{"formula": "Fe", "sg": "Fm-3m", "case": "dilute Ti solute", "xc": "ML-r2SCAN", "solution energy E_sol (elemental solute reference) [eV]": -0.50}
{"formula": "bcc Cr", "case": "Al as a dilute alloying solute", "xc": "ML-r2SCAN", "solution energy E_sol (elemental solute reference) [eV]": -0.40}